* amorphous Si65La27Al8 oxide: ML-r2SCAN meta-GGA (remark: a learned potential made the glass) ΔE_form -3.2 eV per atom
* amorphous Si48Ti41La11 oxide: ML-r2SCAN meta-GGA (remark: a learned potential made the glass) ΔE_form -3.0 eV per atom